Estimates, from a fitted model

For each compound: ML-estimated a lattice parameter [nm]; ML-estimated volume per atom [Å³]; ML-estimated thermal conductivity [W/(m K)]
tetragonal Si1.08Mo5B1.92 (I4/mcm): 0.606 12.52 25.3
hexagonal Al0.9O0.1N (P6_3mc): 0.388 10.45 23.9
cubic Co7.9Ni1.1S8 (Fm-3m): 0.84 14.32 6.8
cubic CsMnSr3N3 (Fm-3m): 0.94 22.5 1.22
cubic Cs0.9K0.1F (Fm-3m): 0.77 26.5 0.66
tetragonal PdBrF (P4/nmm): 0.448 19.63 3.71
tetragonal SmIr3Cu (I4mm): 0.437 16.59 15.7
tetragonal SrZn2O2 (I4/mmm): 0.405 14.41 3.32
hexagonal YFe3P2 (P6/mmm): 0.538 13.67 7.5
rhombohedral Hf6OI (R32): 0.76 20.1 2.19
tetragonal SrMnPF (P4/nmm): 0.408 18.63 4.63
hexagonal CeTlCu (P-62m): 0.75 23.3 2.78
Fe7Ge6 (R-3m): 0.544 13.16 3.46
BaFeO6YZr (Pm-3m): 0.495 13.16 3.08
tetragonal NdZrGe (P4/nmm): 0.418 24.0 7.1
cubic CrMn2Ga (Fm-3m): 0.519 13.33 12.6
FeZr (Pm-3m): 0.321 16.26 50
tetragonal Ce6Pd3C5 (P4_2mc): 0.526 19.16 3.76
cubic IrMnAl (F-43m): 0.491 14.26 14.4
rhombohedral CuRh0.96Mn0.04O2 (R-3m): 0.313 11.67 9.7
Hg2Ru2N7 (Fd-3m): 0.90 12.48 7.5
YMnAu2 (Fm-3m): 0.68 19.29 18.1
tetragonal Ba26In9Ru8 (P4/mbm): 0.98 37.7 0.61
Fe2Eu2S2F2O (I4/mmm): 0.390 16.19 2.47
cubic CeAg2Sn (Fm-3m): 0.69 22.9 11.1
hexagonal Ti5.108Al0.727Si0.2165Ge1.9485 (P6_3/mcm): 0.80 16.29 7.8
hexagonal SrZnOS0.7Se0.3 (P6_3mc): 0.461 19.53 1.83
cubic Al3Sc0.71Y0.29 (Pm-3m): 0.413 18.00 62
cubic NaSi2 (Fd-3m): 0.78 21.2 8.3
TmIrAu5 (P4/mmm): 0.605 17.66 25.7
LuMn2Bi3 (P6/mmm): 0.540 25.9 7.0
cubic Sm21Fe8Bi7C12 (Fm-3m): 1.11 21.1 1.70